Estimates, from a fitted model

For each compound: ML-estimated linear thermal expansion coefficient [ppm/K]; ML-estimated shear modulus [GPa]; ML-estimated melting point [K]
Tm(AgO)3 is 12.0, 24.0, 1304
Ag0.89Mg0.11 (Fm-3m, cubic) is 19.4, 30.0, 1194
SrIn2As2O7 is 12.3, 25.5, 1292
C4Ga4Si is 8.3, 99, 1454
Ca0.99Sr0.01MoO4 is 14.2, 38.6, 1760
RhOsSb is 8.7, 69, 1606
Ni2Ag2SeO6 is 13.7, 33.7, 1159
BeSb2O4 is 11.1, 21.2, 1052
Na3S4F is 32.7, 11.2, 633
SeF3 is 36.2, 7.3, 310
CaHfF6 is -1.5, 25.1, 1424
PrZrNi10 (P6/mmm, hexagonal) is 11.5, 68, 1631
ScO2 (Fm-3m, cubic) is 9.4, 92, 2158
HoMnB4 is 7.6, 183, 2386
Zr0.8Sn0.2ClO0.43 (R-3m, rhombohedral) is 14.4, 29.3, 1285
Sr3AlPd3 is 18.8, 21.3, 1131
TiSiO4 is 4.9, 89, 1677
EuFeH6Ni is 17.7, 36.2, 916
P63/m Lu(HO)3 is 14.1, 35.0, 968
Nb5Si4 is 8.3, 118, 2488
Fm-3m Ti0.9Sc0.1Ge0.94 is 11.1, 84, 1880
Lu1.99Yb0.01O3 is 7.8, 75, 2740
Mg2VHO5 is 9.8, 51, 1356
Sm6CoC2 (P-62m, hexagonal) is 10.2, 29.9, 1357
YbSm4AsO10 is 8.0, 64, 2239
Rb0.95Cs0.05Cl is 38.5, 7.5, 956
Ti6AlGeC4 is 9.2, 134, 2478
Cs0.02K0.98NaSe is 32.4, 12.6, 1103
Ru0.6Os0.4 is 5.7, 233, 2708
MnCoTiO4 is 8.9, 56, 1684
NaH2AsO4 is 22.4, 16.6, 707
Ir3TiO8 is 4.8, 99, 1804